Estimated by a model fitted to DFT

Calculations on interstitial copper next to interstitial oxygen in monoclinic gallium oxide with estimated HSE06 yield a pair binding energy for neutral defects (positive if bound) of 1.89 eV. With ML-predicted HSE06, we obtain for a cadmium atom occupying an indium lattice site next to a gallium atom occupying a phosphorus lattice site in cubic indium phosphide [F4̄3m] (remark: shallow levels aren't counted) a (2−/−) charge transition level above the VBM of 1.26 eV. With ML-predicted HSE06, we obtain for a zirconium atom occupying a beryllium lattice site next to interstitial nickel in wurtzite beryllium oxide a pair binding energy for (Zr_Be–Niᵢ)⁴⁻ from Zr_Be²⁻ + Niᵢ²⁻ (positive if bound) of 1.14 eV. Calculations on a substitutional palladium dopant next to a substitutional selenium dopant in diamond cubic silicon with ML-predicted HSE06 yield a pair binding energy for neutral defects (positive if bound) of 1.53 eV. With ML-predicted HSE06, we obtain for a tellurium atom occupying an arsenic lattice site next to interstitial fluorine in zinc-blende gallium arsenide [F4̄3m] a pair binding energy for (Te_As–Fᵢ)⁰ from Te_As⁺ + Fᵢ⁻ (positive if bound) of 0.44 eV. With ML-predicted HSE06, we obtain for Sb on Zr's site next to Sr on Hf's site in HfZrO4 [Pc] (an ordered alloy) (remark: shallow levels aren't counted) a (+/2+) charge transition level above the VBM of 0.52 eV. Calculations on an aluminum atom occupying a carbon lattice site next to interstitial iron in 4H-silicon carbide with ML-HSE06 yield a pair binding energy for (Al_C–Feᵢ)²⁺ from Al_C⁺ + Feᵢ⁺ (positive if bound) of 0.98 eV. With surrogate HSE06, we obtain for a vacancy of N next to interstitial K in wurtzite GaN [P63mc] a pair binding energy for Fermi level at the conduction band minimum (positive if bound) of 1.34 eV. With estimated HSE06, we obtain for an aluminum atom occupying a silicon lattice site next to interstitial lithium in α-quartz silica a pair binding energy for (Al_Si–Liᵢ)⁺ from Al_Si⁰ + Liᵢ⁺ (positive if bound) of 0.27 eV. With ML-predicted HSE06, we obtain for an oxygen monovacancy next to interstitial lithium in rutile tin dioxide [P4₂/mnm] a pair binding energy for (V_O–Liᵢ)⁺ from V_O⁰ + Liᵢ⁺ (positive if bound) of 0.26 eV. With ML-HSE06, we obtain for a chlorine atom occupying an oxygen lattice site next to a phosphorus atom occupying a zinc lattice site in wurtzite zinc oxide a pair binding energy for Fermi level at the valence band maximum (positive if bound) of -1.72 eV. Calculations on a germanium atom occupying a zinc lattice site next to a lanthanum atom occupying a gallium lattice site in IGZO (InGaZnO₄) [P2/m] (an ordered alloy) with ML-HSE06 yield a pair binding energy for (Ge_Zn–La_Ga)²⁺ from Ge_Zn²⁺ + La_Ga⁰ (positive if bound) of 0.12 eV. With ML-estimated HSE06, we obtain for a phosphorus atom occupying an oxygen lattice site next to a tungsten atom occupying an aluminum lattice site in α-alumina [R3̄c] (remark: shallow levels aren't counted) a (+/2+) charge transition level above the VBM of 3.4 eV. With ML-estimated HSE06, we obtain for an oxygen atom occupying an arsenic lattice site next to an arsenic monovacancy in CuAu-I ordered InGaAs₂ [P4̄m2] (an ordered alloy) a pair binding energy for neutral defects (positive if bound) of 0.35 eV. Calculations on an arsenic atom occupying a nitrogen lattice site next to a zinc atom occupying an aluminum lattice site in w-aluminum nitride with estimated HSE06 yield a pair binding energy for neutral defects (positive if bound) of 1.63 eV. Calculations on interstitial hydrogen next to interstitial sodium in 2H-tungsten diselenide [P6₃/mmc] with ML-HSE06 yield a pair binding energy for (Hᵢ–Naᵢ)²⁺ from Hᵢ⁺ + Naᵢ⁺ (positive if bound) of -0.35 eV.